However they are worded, all statements below give machine-learned estimates of the named method's results, not calculations or measurements. Some random noise has been added.

Note that the ML-estimated HSE06 pair stabilization energy (energy saved by combining two neutral defects into a neutral complex) for a single Ge vacancy paired with Au at a site normally held by Ge at nearest-neighbour distance in SiGe (F-43m) is 1.13 eV.
For the 1NN complex of one Ag atom in place of a host Ge atom with the Cr interstitial in SiGe (F-43m), the binding energy (energy released when two neutral defects form a neutral pair) at the ML-estimated HSE06 level of theory is 1.7 eV.
Our ML-estimated HSE06 estimate of the full dissociation energy (cost of separating the cluster into a vacancy and individual dopants, all neutral) for a vacant site bordered by one Sb and one Be in substitutional positions in Si (Fd-3m) is 3.4 eV.
If you need the interstitial trapping energy (energy before capture minus energy after, neutral charge states throughout) for Ge (Fd-3m) containing a single Zn interstitial attached to a cluster of four Te substituted next to a vacancy, ML-estimated HSE06 gives 0.8 eV.
The ML-estimated HSE06 prediction for the neutral-interstitial binding energy of the Pd interstitial bound to a monovacancy with four Te substituted in its first shell in germanium is 0.8 eV.
The ML-estimated HSE06 number for the total complex binding energy (summed formation energies of the neutral constituents minus that of the neutral cluster) of a single BAs2V defect in Si (Fd-3m) is about 4.2 eV.
In the case of a defect pair in Si with Ni on the Si sublattice next to the F_Si substitutional defect, the binding energy (drop in energy from two distant neutral defects to one neutral pair) from ML-estimated HSE06 is 1.9 eV.
ML-estimated HSE06 | interstitial Ni attached to a vacancy whose nearest neighbours include two As in Ge (remark: all defects neutral) | interstitial trapping energy | 2.9 eV
ML-estimated HSE06 binding energy of the added interstitial for Li at an interstitial site attached to a vacancy with three In on neighbouring lattice sites in germanium (remark: all defects neutral): 1.17 eV.
This section concerns an interstitial vanadium atom directly beside Y occupying one Ge site in SiGe, whose pair binding energy (neutral charge states, negative if unbound) in ML-estimated HSE06 is about 1.9 eV.
ML-estimated HSE06 predicts the pairwise binding energy for the nearest-neighbour pair of substitutional Y on the Si site and Cl substituting for Si in silicon (remark: all defects neutral) to be 3.33 eV.
For a cluster of one N and two Se substituted next to a vacancy in Ge, the ML-estimated HSE06 total association energy (energy released when the vacancy and all dopants come together, all species neutral) is 5.9 eV.
In the case of the Pt-on-Si substitution directly beside interstitial Li in silicon, the pair binding strength (energy by which the neutral pair lies below its separate neutral constituents) from ML-estimated HSE06 is 1.4 eV.
For reference, the ML-estimated HSE06 neutral-state binding energy for a pair of adjacent defects in SiGe, ordered as zinc blende (the real alloy is random) comprising Ru on the Si sublattice and one Sr atom in place of a host Si atom is 0.8 eV.
Property: neutral binding energy (referenced to the two isolated neutral defects, positive if pairing is favoured); system: the nearest-neighbour pair of one Co atom in an interstitial position and B occupying one Ge site in SiGe, ordered as zinc blende (the real alloy is random); ML-estimated HSE06 value: 0.8 eV.
With ML-estimated HSE06, the neutral complex binding energy for a defect pair in germanium with C substituting for Ge next to substitutional Cr is 0.9 eV.
Evaluating the total binding energy (fully separated minus clustered, neutral charge states throughout) for the vacancy-centred C2Be2V cluster in silicon with ML-estimated HSE06 gives 3.8 eV.
